Surrogate-model predictions

{"formula": "film of Nb3Au(111) (Pm-3n) on Pt6Si5(001) (P2_1/m)", "xc": "surrogate r2SCAN+rVV10", "interface separation energy [J/m²]": 3.9}
{"formula": "film of Ti6Ge5(110) (Ibam) on Nb(100) (Im-3m)", "xc": "surrogate r2SCAN+rVV10", "interface separation energy [J/m²]": 4.2}
{"formula": "film of HfS3(001) (P2_1/m) on SrF2(111) (Fm-3m)", "xc": "surrogate r2SCAN+rVV10", "interface separation energy [J/m²]": 0.3}
{"formula": "film of NbC(100) (Fm-3m) on SiO2(001) (P4_12_12)", "xc": "surrogate r2SCAN+rVV10", "remark": "this method failed a lab check: work of separation", "interface separation energy [J/m²]": 1.4}
{"formula": "P63/mmc NbSe2(0001) on Pnma Pt2Ge3(100)", "xc": "surrogate r2SCAN+rVV10", "interface separation energy [J/m²]": 1.7}
{"formula": "Sr(111) on Pd-ended PdCoO2(0001) (delafossite structure)", "xc": "surrogate r2SCAN+rVV10", "remark": "this method has passed no lab check, and failed one on pairs that react", "work of interfacial separation per unit area [J/m²]": 2.9}
{"formula": "film of Si3Ge(110) (P-4m2) [diamond structure (100)] on Bi2SiO5(100) (Cmc2_1)", "xc": "surrogate r2SCAN+rVV10", "interface separation energy [J/m²]": 3.4}
{"formula": "film of TiAl(110) (P4/mmm) on CoSn(10-10) (P6/mmm)", "xc": "surrogate r2SCAN+rVV10", "interface separation energy [J/m²]": 3.1}
{"formula": "film of Sc3InN(100) (Pm-3m) on Lu2Ti2O7(100) (Fd-3m)", "xc": "surrogate r2SCAN+rVV10", "remark": "this method failed a lab check: work of separation", "interface separation energy [J/m²]": 1.8}
{"formula": "film of Ni2Ge(100) (Pnma) on TaSi2(10-11) (P6_422)", "xc": "surrogate r2SCAN+rVV10", "interface separation energy [J/m²]": 3.1}
{"formula": "film of Ru2Si(010) (Pnma) on V8N(100) (P4_2/mnm)", "xc": "surrogate r2SCAN+rVV10", "interface separation energy [J/m²]": 6}
{"formula": "film of NbB2(0001) (P6/mmm) on Cu(111) (Fm-3m)", "xc": "surrogate r2SCAN+rVV10", "interface separation energy [J/m²]": 4.3}
{"formula": "Fm-3m Na2O(110) on I-42d CuGaS2(110)", "xc": "surrogate r2SCAN+rVV10", "interface separation energy [J/m²]": 1.5}
{"formula": "P6/mmm FeSn(10-10) on R-3 CaSnF6(01-12)", "xc": "surrogate r2SCAN+rVV10", "remark": "this method failed a lab check: work of separation", "interface separation energy [J/m²]": 0.6}
{"formula": "trigonal boria-type B2O3(01−11) covered by V(110)", "xc": "surrogate r2SCAN+rVV10", "remark": "this method failed a lab check: a work of adhesion's change between two substrates", "work of interfacial separation per unit area [J/m²]": 1.4}
{"formula": "film of Ag3Sn(100) (Pmmn) on MgRh2O4(111) (Fd-3m)", "xc": "surrogate r2SCAN+rVV10", "remark": "this method failed a lab check: work of separation", "interface separation energy [J/m²]": 1.9}
{"formula": "film of Ni(100) (Fm-3m) on CaCl2(100) (Pnnm)", "xc": "surrogate r2SCAN+rVV10", "remark": "this method failed a lab check: work of separation", "interface separation energy [J/m²]": 0.7}
{"formula": "Fm-3m Ir(110) on Pnma NaMgF3(001)", "xc": "surrogate r2SCAN+rVV10", "remark": "this method failed a lab check: work of separation", "interface separation energy [J/m²]": 0.9}
{"formula": "film of VB2(10-11) (P6/mmm) on MoN(10-11) (P6_3mc)", "xc": "surrogate r2SCAN+rVV10", "interface separation energy [J/m²]": 3}
{"formula": "P21/m TaSe3(001) on P-31m CaSb2O6(10-11)", "xc": "surrogate r2SCAN+rVV10", "remark": "this method failed a lab check: work of separation", "interface separation energy [J/m²]": 0.6}
{"formula": "film of Nb3Au(110) (Pm-3n) on LuNiSb(110) (F-43m)", "xc": "surrogate r2SCAN+rVV10", "remark": "this method failed a lab check: work of separation", "interface separation energy [J/m²]": 2.9}
{"formula": "film of Pt2Ge(10-10) (P-62m) on Ti5Si4(101) (P4_12_12)", "xc": "surrogate r2SCAN+rVV10", "interface separation energy [J/m²]": 4}
{"formula": "film of Ti8C5(0001) (R-3m) on TiB(101) (Pnma)", "xc": "surrogate r2SCAN+rVV10", "interface separation energy [J/m²]": 4.5}
{"formula": "wurtzite-type GaN(11−20) covered by Sc(0001)", "xc": "surrogate r2SCAN+rVV10", "remark": "this method failed its lab check", "work of interfacial separation per unit area [J/m²]": 3.4}